A fitted model's guesses for known or invented materials

Q: What does an ML model of a dielectric-dependent hybrid with spin–orbit coupling give for the interface of SrZr0.5Hf0.5O3 with KTa0.75Nb0.25O3, coherently strained to (001)-oriented Ca0.5Pb0.5Hf0.25Sn0.75O3 (remark: this method failed a lab check)?
A: The VBM of SrZr0.5Hf0.5O3 relative to KTa0.75Nb0.25O3 is -0.43 eV.

Task: estimate the ML-HSE result for melt-quenched amorphous S43Si39As18 (remark: a learned potential made the glass).
Answer: estimated band gap E_g excluding band-tail states 2.71 eV

Task: estimate the ML-r²SCANh result for niobium pentoxide (space group C2/c, No. 15).
Answer: ΔH_f -2.90 eV atom⁻¹

Q: What does ML-r²SCAN give for Al and Pd on each other's sites in PdAl2 (space group Fm-3m) (charge: 0)?
A: The energy cost of swapping two nearby atoms is 2.15 eV.

Task: estimate the ML-r²SCAN result for Nb2Mn4Si5 (space group Ibam, No. 72).
Answer: plasma frequency 1.73 eV

Q: What does ML-r²SCAN give for titanium hydride on gallium arsenide (110)?
A: The specific interface energy γ_i is 1.03 J/m².

Task: estimate the ML-r²SCAN with HSE06 band edges result for niobium monoboride on diamond (110) (remark: this method failed a lab check).
Answer: E_c − E_F at the interface 4.34 eV

Q: What does ML-r²SCAN+U give for MnCo2O5 (space group Pnnm, No. 58)?
A: The ΔH_f is -1.39 eV atom⁻¹.

Task: estimate the ML-r²SCAN result for YTlO2 (space group P63/mmc, No. 194).
Answer: isotropic average of the lattice thermal conductivity tensor at room temperature without isotopic disorder (phonon Boltzmann equation, r2SCAN meta-GGA) 5.7 W/mK

Task: estimate the ML model of a dielectric-dependent hybrid with spin–orbit coupling result for the interface of barium stannate with BaTi0.25Ge0.75O3, coherently strained to (001)-oriented La0.5Bi0.5ScO3 (remark: this method failed a lab check).
Answer: VBM of BaSnO3 relative to BaTi0.25Ge0.75O3 -0.75 eV

Q: What does ML-HSE give for ordered AlSCl0.5Br0.5 (space group Cm, No. 8)?
A: The estimated E_g is 4.18 eV.

Q: What does ML-r²SCAN give for a-HfO2 covered by CrY, with 7 interfacial O atoms per nm² (remark: a learned potential made the glass)?
A: The W_sep (unrelaxed) is 3.40 J/m².

Q: What does ML-r²SCAN+rVV10 give for Fd-3m TiW(100) [bcc (100)] on Fd-3m ZnCr2O4(100) (remark: this method failed a lab check)?
A: The W_sep is 3.85 J/m².

Q: What does ML-r²SCAN+rVV10 with HSE06 band edges give for the Fm-3m rubidium selenide (111)/P-3m1 BaMg2Bi2 (0001) heterojunction?
A: The VBM of Rb2Se relative to BaMg2Bi2 is -2.10 eV.

Task: estimate the ML-HSE result for a Sc antisite on the Tl site (Sc_Tl) in Sc15Tl4In5O32 (space group P4/mmm, No. 123) (remark: further charges may be stable).
Answer: charge-state transition level (0/-) referenced to the VBM 3.24 eV

Q: What does ML-r²SCAN give for the (100) surface of Zn4TeS3 (space group I-42m)?
A: The VBM depth below vacuum is 5.97 eV.